Machine-learning estimates, not calculations

monoclinic Ga2O3, complex formed by a Hf-for-Ga substitution and a Cr interstitial defect / estimated HSE / complex binding energy ((Hf_Ga–Cr_i)^{4+} from Hf_Ga^{1+} + Cr_i^{3+}, positive if bound) -1.22 eV
zinc-blende GaAs (F-43m), complex formed by a Cu-for-Ga substitution and a Fe interstitial defect / ML-predicted HSE / complex binding energy ((Cu_Ga–Fe_i)^{1-} from Cu_Ga^{2-} + Fe_i^{1+}, positive if bound) 0.93 eV
ferroelectric orthorhombic HfO2, complex formed by a H interstitial defect and a Na interstitial defect / surrogate HSE / complex binding energy ((H_i–Na_i)^{2+} from H_i^{1+} + Na_i^{1+}, positive if bound) -0.08 eV
β-Si3N4, complex formed by an Al-for-Si substitution and an Y-for-Si substitution / ML-HSE (remark: shallow levels aren't counted) / ε(1+/0) − E_v 0.14 eV
rutile TiO2 (P42/mnm), C on O's site next to interstitial N / ML-predicted HSE (remark: shallow levels aren't counted) / ε(8+/7+) − E_v 0.77 eV
wurtzite ZnO, complex formed by an Al-for-Zn substitution and a vanadium interstitial defect / ML-HSE (remark: shallow levels aren't counted) / ε(3+/2+) − E_v 1.46 eV
tetragonal rutile SnO2, complex formed by a C-for-O substitution and a vanadium interstitial defect / surrogate HSE (remark: shallow levels aren't counted) / ε(1+/1-) − E_v 2.81 eV
BN (F-43m), Se on N's site next to interstitial Be / surrogate HSE / complex binding energy (E_F at the CBM, positive if bound) 1.05 eV
diamond-cubic C (Fd-3m), Mg_i migration, net charge 0 / surrogate r²SCAN / migration barrier 1.85 eV
fluorite-type CaF2 (Fm-3m), F-vacancy-assisted migration of F-site S, net charge 0 / surrogate r²SCAN / migration barrier 1.74 eV
rutile GeO2 (P42/mnm), Cu on Ge's site next to interstitial F / ML-predicted HSE / complex binding energy ((Cu_Ge–F_i)^{2-} from Cu_Ge^{1-} + F_i^{1-}, positive if bound) 0.74 eV
rock-salt MgO, complex formed by a C-for-O substitution and a Cd-for-Mg substitution / ML-estimated HSE / complex binding energy ((C_O–Cd_Mg)^{2-} from C_O^{2-} + Cd_Mg^{0}, positive if bound) 0.77 eV
zinc-blende SiGe, complex formed by an Au-for-Si substitution and a Fe interstitial defect, an ordered alloy / ML-HSE / complex binding energy ((Au_Si–Fe_i)^{1+} from Au_Si^{0} + Fe_i^{1+}, positive if bound) 0.56 eV
sinoite (Si2N2O), complex formed by the N vacancy and a Mn interstitial defect / ML-predicted HSE / complex binding energy ((V_N–Mn_i)^{1+} from V_N^{0} + Mn_i^{1+}, positive if bound) 3 eV
diamond cubic Si (Fd-3m), vacancy of Si next to interstitial Mn / ML-predicted HSE / complex binding energy (neutral defects, positive if bound) 3.11 eV
rhombohedral TaLiO3 (R3c), Au_i migration, singly negative / estimated r²SCAN / migration barrier 1.1 eV
2H-WS2, complex formed by the W vacancy and a Be interstitial defect / ML-HSE / complex binding energy (E_F at the CBM, positive if bound) 2.72 eV
cubic CdTe, complex formed by a La-for-Cd substitution and a H interstitial defect / ML-predicted HSE / complex binding energy (E_F at midgap, positive if bound) -0.15 eV
c-BAs, complex formed by a Hf-for-B substitution and a Ti-for-B substitution / ML-HSE / complex binding energy ((Hf_B–Ti_B)^{0} from Hf_B^{1+} + Ti_B^{0} + e⁻, positive if bound) 0.21 eV
tetragonal SnO (P4/nmm), Ge_i migration, net charge 0 / estimated r²SCAN / migration barrier 0.77 eV
ZrHfO4 (Pc), complex formed by a Fe-for-Hf substitution and a Se-for-O substitution, an ordered alloy / estimated HSE / complex binding energy ((Fe_Hf–Se_O)^{4-} from Fe_Hf^{4-} + Se_O^{0}, positive if bound) 0.97 eV
cubic GaP, complex formed by a Mg-for-Ga substitution and a Na-for-Ga substitution / ML-estimated HSE (remark: shallow levels aren't counted) / ε(0/1-) − E_v 0.18 eV
rhombohedral LaAlO3 (R-3c), Zn on La's site next to Zr on Al's site / ML-HSE / complex binding energy ((Zn_La–Zr_Al)^{1+} from Zn_La^{0} + Zr_Al^{1+}, positive if bound) 0.39 eV
2H-MoS2, complex formed by a H interstitial defect and a N interstitial defect / estimated HSE / complex binding energy ((H_i–N_i)^{0} from H_i^{1+} + N_i^{1-}, positive if bound) 2.3 eV